Machine-learning estimates, not calculations

Within ML-HSE, a complex of substitutional W on the Hf site and substitutional Cu on the Hf site (WHf–CuHf) in HfO2 (hafnium oxide) in Pca21 (remark: shallow levels aren't counted) is found to have a (4−/6−) charge transition level below the CBM of 0.53 eV.